Surrogate-model predictions

{"formula": "fcc Cu (110)/C15 MgCu₂ (100) stack", "xc": "ML-estimated r2SCAN+rVV10", "ideal work of separation [J m-2]": 2.93}
{"formula": "marcasite-type CuSe₂ (001)/bcc Cr (110) stack", "xc": "ML-estimated r2SCAN+rVV10", "ideal work of separation [J m-2]": 3.11}
{"formula": "orthorhombic SrRuO₃ (010)/FeB-type ZrGe (010) stack", "xc": "ML-estimated r2SCAN+rVV10", "ideal work of separation [J m-2]": 3.43}
{"formula": "orthorhombic Ru₂Si (100)/hexagonal VB₂ (101̄2) stack", "xc": "ML-estimated r2SCAN+rVV10", "ideal work of separation [J m-2]": 5.09}
{"formula": "hexagonal Hf (0001)/hexagonal WSe₂ (0001) stack", "xc": "ML-estimated r2SCAN+rVV10", "remark": "this method failed a lab check: work of separation", "ideal work of separation [J m-2]": 1.86}
{"formula": "bcc V (110)/L10 NbIr (110) stack", "xc": "ML-estimated r2SCAN+rVV10", "ideal work of separation [J m-2]": 5.77}
{"formula": "Tl (0001)–ZrSi (111) interface", "xc": "ML-estimated r2SCAN+rVV10", "remark": "this method has passed no lab check, and failed one on pairs that react", "ideal work of separation [J m-2]": 1.38}
{"formula": "orthorhombic YSi (010)/orthorhombic SrHfO₃ (001) stack", "xc": "ML-estimated r2SCAN+rVV10", "remark": "this method failed a lab check: work of separation", "ideal work of separation [J m-2]": 1.41}
{"formula": "tetragonal SnF₄ (001)/tetragonal AlGaAs₂ (100) [zincblende (110)] stack", "xc": "ML-estimated r2SCAN+rVV10", "ideal work of separation [J m-2]": 1.15}
{"formula": "tetragonal PdHg (111)/InSe (0001) [P6₃/mmc] stack", "xc": "ML-estimated r2SCAN+rVV10", "remark": "this method failed a lab check: work of separation", "ideal work of separation [J m-2]": 0.75}
{"formula": "α-Mg₃Sb₂ (0001)/rhombohedral RbTmS₂ (101̄4) stack", "xc": "ML-estimated r2SCAN+rVV10", "ideal work of separation [J m-2]": 0.9}
{"formula": "cubic HfN (100)/hexagonal AuSn (0001) stack", "xc": "ML-estimated r2SCAN+rVV10", "ideal work of separation [J m-2]": 2.02}
{"formula": "WC-type ZrTe (101̄0)/orthorhombic YSi (010) stack", "xc": "ML-estimated r2SCAN+rVV10", "ideal work of separation [J m-2]": 1.31}
{"formula": "Pm-3m Ni3Si(110) on P3121 AlPO4(10-10)", "xc": "ML-estimated r2SCAN+rVV10", "remark": "this method failed a lab check: work of separation", "ideal work of separation [J m-2]": 0.93}
{"formula": "P-3m1 CaI2(0001) on R-3m GaGeTe(0001)", "xc": "ML-estimated r2SCAN+rVV10", "ideal work of separation [J m-2]": 0.15}
{"formula": "AuCu3-type TmIn₃ (100)/fcc Rh (111) stack", "xc": "ML-estimated r2SCAN+rVV10", "ideal work of separation [J m-2]": 3.71}
{"formula": "P63mc ZnO(11-20) on Pnma Ca2GeO4(010)", "xc": "ML-estimated r2SCAN+rVV10", "ideal work of separation [J m-2]": 1.24}
{"formula": "trigonal V₆C₅ (0001)/orthorhombic Al₄CO₄ (110) stack", "xc": "ML-estimated r2SCAN+rVV10", "remark": "this method failed a lab check: work of separation", "ideal work of separation [J m-2]": 1.71}
{"formula": "hexagonal Re (0001)/cubic CuCl (111)A stack", "xc": "ML-estimated r2SCAN+rVV10", "remark": "this method failed a lab check: work of separation", "ideal work of separation [J m-2]": 2}
{"formula": "hexagonal VB₂ (101̄1)/orthorhombic BaCu₂Se₂ (100) stack", "xc": "ML-estimated r2SCAN+rVV10", "remark": "this method failed a lab check: work of separation", "ideal work of separation [J m-2]": 1.72}
{"formula": "Fm-3m Ca(110) on P-3m1 MgO2H2(0001)", "xc": "ML-estimated r2SCAN+rVV10", "remark": "this method failed a lab check: work of separation", "ideal work of separation [J m-2]": 0.7}
{"formula": "hexagonal Cd (101̄0)/TaN (112̄0) [P6̄2m] stack", "xc": "ML-estimated r2SCAN+rVV10", "ideal work of separation [J m-2]": 1.19}
{"formula": "I4/mmm La2O2Te(103) on R-3m KLaS2(10-14)", "xc": "ML-estimated r2SCAN+rVV10", "ideal work of separation [J m-2]": 0.95}
{"formula": "cubic Mo₃Ga (110)/hexagonal Cr₂AlC (0001) stack", "xc": "ML-estimated r2SCAN+rVV10", "ideal work of separation [J m-2]": 5.14}